Machine-learning estimates for materials that may not exist (not calculations):

We ran ML-r²SCAN+rVV10 with HSE06 band edges on Sn(100) on Ca-ended CaTiO3(010) (orthorhombic perovskite structure) and found that its n-SBH is 0.77 eV.
When TiN(001) on MgGa2O4(001) (spinel structure) is calculated with ML-r²SCAN+rVV10 with HSE06 band edges, the n-SBH is 0.45 eV.
We ran ML-r²SCAN+rVV10 with HSE06 band edges on a Na(110) coating on TiO2(110) (rutile structure) and found that its n-SBH is 0.27 eV.
When a Ca(001) coating on Pb-terminated PbTiO3(100) (tetragonal perovskite structure) is calculated with ML-r²SCAN+rVV10 with HSE06 band edges, the n-SBH is 0.41 eV.
When a Fe(110) coating on CaO(110) (rock salt structure) is calculated with ML-r²SCAN+rVV10 with HSE06 band edges, the n-SBH is 1.79 eV.
We ran ML-r²SCAN+rVV10 with HSE06 band edges on a Ta(110) coating on Ta2O5(100) (B-type pentoxide structure) and found that its n-SBH is 0.91 eV.
We ran ML-r²SCAN+rVV10 with HSE06 band edges on a CuZn(110) coating on TiO2(100) (rutile structure) and found that its n-SBH is 0.29 eV.
When a Sn(100) coating on YTaO4(−111) (M′-fergusonite structure) is calculated with ML-r²SCAN+rVV10 with HSE06 band edges, the n-SBH is 1.60 eV.